H10C5S5NO (P-1) was studied in ML-HSEsol, where its predicted band gap equals 2.93 eV.
Within ML-r2SCAN meta-GGA, ReSi deposited on a-ZrO2 (remark: a learned potential made the glass; this method failed a lab check) is found to have an effective work function of 4.02 eV.
Within ML-r2SCAN+U, Ag2CuHfO4 (P63) is found to have a predicted band gap of 1.12 eV.
Within ML-r2SCAN+rVV10, the (103) facet of Ga2AsSe4 (P4/nnc) is found to have an ionization energy of 5.68 eV.
Within ML-r2SCAN+D4, BaCa2MnPHF4 (R3m) is found to have an energy of formation of -2.82 eV/atom.
CaLa2CoO6 (R-3) was studied in ML-HSE06, on the structure from r2SCAN+U, where its electronic permittivity equals 5.09.
non-crystalline BaO–Ta2O5 (69.3 mol% BaO, 30.7 mol% Ta2O5) was studied in ML-r2SCAN meta-GGA (remark: a learned potential made the glass), where its static dielectric constant equals 13.8.
Within ML-r2SCAN+rVV10, Na2ZnSi5 (I-42d) is found to have a mean electron mass of 0.38 m_e.
tetragonal NiSi3P4 (101) on orthorhombic SrSnO3 (001) was studied in ML-r2SCAN+rVV10 (remark: this method failed a lab check), where its work of separation equals 2.02 J/m².
Within ML-r2SCAN+rVV10 with HSE06 band edges, ML Bi2Se3/Cu (110) (remark: this method failed a lab check) is found to have an electron barrier of -0.81 eV.
amorphous Si0.7Ta0.3O2.15 on GaN was studied in ML-r2SCAN with hybrid band edges (remark: a learned potential made the glass; this method failed a lab check), where its electron barrier equals 2.44 eV.
Within ML-r2SCAN+rVV10 with HSE06 band edges, a Ge dopant on a Sb site (Ge(Sb)) in K3Sb (Fm-3m) (in the growth limit that most favours this defect) (remark: further charges may be stable) is found to have a formation energy with Fermi level in mid gap of 0.73 eV.
Within ML-r2SCAN, quasi-harmonic to first order, NiB36N36 (C2/m) is found to have a mean linear thermal expansion at 300 K by r2SCAN of 3.5 10⁻⁶/K.
CdCo2Te3 (P-421m) was studied in ML-r2SCAN and r2SCAN+rVV10, where its static permittivity equals 12.1.
Within ML-HSE06 hybrid DFT, LaSn2Bi (P4/mmm) is found to have a predicted band gap of 0.00 eV.
Within ML-r2SCAN meta-GGA, Mg4PdPtAu2N2 (P6/mmm) is found to have a shear modulus of 52 GPa.